Rough figures, taken from calculations and perturbed at random

approximate hybrid DFT (HSE06) predicts that the P–P complex (P_{Si}–P_{Si}) in alpha-quartz silicon(IV) oxide (remark: the host may rearrange around P_Si–P_Si(-2)) has a binding energy (isolated defects minus complex) for n-type limit, EF = Ec of 0.5 eV.
approximate hybrid DFT (HSE06) predicts that the N–N complex (N_{C}–N_{C}) in 4H-carborundum (P63mc) (remark: N_C–N_C(+1) may not be converged) has a (0/+1) level relative to the valence band maximum of 2.91 eV.
approximate hybrid DFT (HSE06) gives the Zn–Li complex (Zn_{Ga}–Li_{Ga}) in wurtzite gallium mononitride a binding energy (isolated defects minus complex) for (Li_{Ga}–Zn_{Ga})′′′ formed from Li_{Ga}′′ + Zn_{Ga}′ of -0.95 eV.
approximate hybrid DFT (HSE06) predicts that the Si–Al complex (Si_{Hf}–Al_{Si}) in zircon-type hafnium(IV) silicate (remark: Al_Si–Si_Hf can rearrange into a lower defect) has a binding energy (isolated defects minus complex) for (Al_{Si}–Si_{Hf})^{×} formed from Al_{Si}^{×} + Si_{Hf}^{×} of 1.35 eV.